Formula & Symmetry & System & Method & Remark & Result \\
\hline
VB₂ deposited on Si(111) & - & - & ML-r²SCAN with HSE06 band edges & this method failed a lab check & electron barrier 0.56 eV \\
W(110) on AlF3(01−12) (rhombohedral trifluoride structure) & - & - & ML-r²SCAN+rVV10 & this method failed a lab check & work of separation 0.72 J/m² \\
(130)-oriented Li₃Pd₃Se₄S₂ surface & Fddd & - & ML-r2SCAN & - & surface energy 0.45 J/m2 \\
Si₃Ta/amorphous ZrO₂ interface & - & - & ML-r2SCAN & a learned potential made the glass & unrelaxed work of separation 1.79 J/m² \\
C₁₃H₁₁NO₄ & P-1 & neutral V_O, O-rich conditions & ML-r2SCAN & - & formation energy 2.13 eV \\
Hf₃In₂C₂ (hafnium indium carbide) & P-3m1 & - & ML-r2SCAN & - & estimated band gap 0.00 eV \\
C10H8O2 & P-1 & interstitial O, in the growth that favours it most & ML-r²SCAN+rVV10 with HSE06 band edges & further charges may be stable & formation energy with Fermi level in mid gap 1.62 eV \\
HfO₂-Ta₂O₅ glass (molar ratio 88.9:11.1) & - & - & ML-r²SCAN with HSE06's shift & a learned potential made the glass; this method failed a lab check & estimated Tauc gap 5.00 eV \\
Ag₂HgS₂ (silver mercury sulfide) & P2₁/c & (001) slab & ML-r²SCAN+rVV10 & - & surface energy 0.51 J/m2 \\
ZnBeSiO4 & R3 & (01-12) surface & ML-r2SCAN & - & ionization potential 7.09 eV \\
C₂₀H₂₂O₆ & C2 & H_C, in the growth regime where the defect forms most readily & ML-r²SCAN with HSE06 band edges & further charges may be stable & formation energy with Fermi level in mid gap 1.19 eV \\
ZnO-In₂O₃-SnO₂-Ga₂O₃ glass (molar ratio 44.2:17.5:26:12.3) & - & - & ML-r2SCAN & a learned potential made the glass & static dielectric constant 14.4 \\